These calculated values have been blurred a little, so none is exact.

Within approximate r²SCAN, the complex binding energy for (Hᵢ–Nᵢ) (q = -4) formed from Hᵢ (q = -1) + Nᵢ (q = -3) (positive = bound) for H in an interstitial position next to N in an interstitial position in monoclinic HfO₂ (#14) (remark: the host may rearrange around H_i–N_i(-4); H_i–N_i(-4) may not be converged; H_i–N_i can rearrange into a lower defect; N_i(-3) can rearrange into a lower defect; the host may rearrange around N_i(-3); N_i can rearrange into a lower defect) comes to 0.0 eV.
When Ge substituting for In next to Zn substituting for In in bixbyite In₂O₃ (#206) is treated with approximate r²SCAN, the complex binding energy for (Ge_In–Zn_In) (q = +1) formed from Ge_In (q = +1) + Zn_In (q = 0) (positive = bound) is about 0.33 eV.
With approximate HSE06, the complex binding energy for (Zr_Al–Zr_Al) (q = +2) formed from Zr_Al (q = +1) + Zr_Al (q = +1) (positive = bound) for Zr substituting for Al next to Zr substituting for Al in AlN is -0.42 eV.
For Li substituting for Ga next to Ti substituting for Ga in β-Ga₂O₃, approximate HSE06 gives the complex binding energy for (Li_Ga–Ti_Ga) (q = +2) formed from Li_Ga (q = +1) + Ti_Ga (q = +1) (positive = bound) as 0.19 eV.
The approximate HSE06 value of the complex binding energy for (C_N–Mg_Si) (q = +1) formed from C_N (q = +1) + Mg_Si (q = 0) (positive = bound) for C on N's site next to Mg on Si's site in β-Si3N4 (P63/m) (remark: C_N–Mg_Si can rearrange into a lower defect) is about 1.11 eV.
The complex binding energy for (Ga_Ge–P_Ge) (q = 0) formed from Ga_Ge (q = -1) + P_Ge (q = +1) (positive = bound) for Ga on Ge's site next to P on Ge's site in diamond-cubic Ge (Fd-3m), according to approximate HSE06, is 0.37 eV.
In approximate HSE06, the complex binding energy for E_F at midgap (positive = bound) associated with C substituting for O next to Si substituting for Hf in monoclinic HfO₂ is about 3.32 eV.
Within the approximate HSE06 approximation, the complex binding energy for (Sr_Hf–Cuᵢ) (q = -3) formed from Sr_Hf (q = -2) + Cuᵢ (q = -1) (positive = bound) for Sr substituting for Hf next to Cu in an interstitial position in monoclinic HfO₂ (remark: the host may rearrange around Sr_Hf–Cu_i(-3)) takes the value about -0.34 eV.
Entry for B substituting for Ga next to Fe substituting for Ga in GaN: approximate HSE06 complex binding energy for E_F at the VBM (positive = bound) = about 0.25 eV.
This section concerns N substituting for O next to the Al vacancy in sapphire (Al₂O₃) (remark: N_O–v_Al(-4) may not be converged; N_O–v_Al can rearrange into a lower defect; v_Al can rearrange into a lower defect), whose complex binding energy for (N_O–V_Al) (q = -4) formed from N_O (q = -1) + V_Al (q = -3) (positive = bound) in approximate PBE0 is -1.08 eV.
For a system consisting of C substituting for B next to Si substituting for B in cubic BN (#216), the approximate HSE06 complex binding energy for E_F at the CBM (positive = bound) is about 1.89 eV.
The approximate r²SCAN functional places the complex binding energy for (V_C–Hᵢ) (q = 0) formed from V_C (q = 0) + Hᵢ (q = 0) (positive = bound) for a monovacancy next to H in an interstitial position in cubic diamond (C) at about 5.4 eV.
The value we adopt for the approximate HSE06 complex binding energy for (B_Si–La_Hf) (q = 0) formed from B_Si (q = +1) + La_Hf (q = -1) (positive = bound) of B substituting for Si next to La substituting for Hf in zircon-type HfSiO₄ is 1.40 eV.
